Estimates, from a fitted model

# ML-estimated enthalpy of formation from the elements [eV per atom]; ML-estimated linear expansion coefficient [10⁻⁶/K]; ML-estimated thermal conductivity k [W/(m K)]
Rh2B3 is -0.29 7.7 40.0
cubic Au0.85Zr0.15 (Fm-3m, #225) is -0.31 13.4 22.6
ZrCl4O12 is -0.56 33.6 2.07
Al2Pd is -0.65 11.0 100
K2WCl6 is -1.6 30.9 1.23
Ho2Zn3Sn2Te3O16 is -2.0 10.9 1.11
GaSiF6 is -3.1 25.3 4.05
Mo0.7886Ti0.0244Zr0.034B2 is -0.44 6.4 41.8
cubic Dy2Se7Zr2 (Fd-3m, #227) is -1.8 11.7 0.82
YbTe2 is -1.2 15.7 7.6
Eu3ClO4 is -3.3 11.3 3.85
indium trichloride is -1.4 29.6 1.69
Pr2ZnRuO6 is -2.6 9.9 2.42
Ag3WO3N is -0.79 16.1 0.89
Rb3BiSBr4 is -1.4 34.5 0.356
BClO (P21/c) is -1.9 27.0 4.92
CuCrAs2S7 is -0.31 14.5 1.73
lithium trititanate is -3.1 13.5 3.57
CsSe is -1.1 30.2 0.69
Ta9VO25 is -3.0 1.2 2.69
Gd(YbO2)3 is -3.8 8.2 3.97
CsIn3Te5 is -0.60 18.0 0.55
Si0.5S0.5 is -0.59 8.5 10.3
K3Cd8H3O2F18 is -2.3 18.8 1.21
LaTi2O5 is -3.5 11.5 2.07
CsLuO2 is -3.0 12.6 2.19
Nb5S8 is -1.3 11.1 3.89
Ag8SiSe6 (Pna21) is -0.23 17.5 0.242
scandium(III) iodide is -1.4 24.7 1.24
LaHO2 is -2.8 12.0 4.01
DySeF is -3.1 10.7 3.73
cubic ScSe2 (Fd-3m, #227) is -1.5 13.0 2.53